Machine-learning estimates, not calculations

| Compound | System | Theory | Remark | -2/-4 level below the conduction band minimum [eV] |
|---|---|---|---|---|
| monoclinic ZrO2 | nearest-neighbour pair of B occupying one Zr site and As on the Zr sublattice | ML-predicted HSE06 | shallow levels aren't counted | 0.54 |